Machine-learning estimates, not calculations

sphalerite-type CdTe, complex of silver at a cadmium site and sodium at a cadmium site by ML-predicted HSE06 -> neutral complex dissociation energy 0.17 eV
α-quartz SiO2, Si vacancy as a nearest neighbour of a single K interstitial by estimated HSE06 (remark: shallow levels aren't counted) -> transition level above valence band (-2/-3) 5.34 eV
monoclinic HfO2, 1NN complex of a single Si atom replacing Hf with substitutional Be on the Hf site by ML-HSE06 (remark: shallow levels aren't counted) -> transition level above valence band (-3/-4) 5.43 eV
alpha-quartz GeO2 [P3121], C at an interstitial site next to Sn at a site normally held by Ge by ML-HSE06 (remark: shallow levels aren't counted) -> transition level above valence band (+2/+1) 3.04 eV
Si2N2O [Cmc21], F on O's site next to S on O's site by ML-predicted HSE06 (remark: shallow levels aren't counted) -> +1/-1 thermodynamic level below the CBM 2.83 eV
HfZrO4 [Pc], nearest-neighbour configuration of one Si atom in place of a host Hf atom and Mg at a site normally held by Zr, an ordered alloy by surrogate HSE06 -> binding energy of the pair in charge state -3 0.12 eV
bulk 2H-WS2, nearest-neighbour configuration of C substituting for S and As at a site normally held by S by estimated HSE06 (remark: shallow levels aren't counted) -> transition level above valence band (-1/-2) 1.22 eV
silicon, Ag at a site normally held by Si in the first coordination shell of Se occupying one Si site by ML-predicted HSE06 -> binding energy of the complex formed via Ag_Si(0) + Se_Si(+2) → Ag_Si–Se_Si(+2) 1.24 eV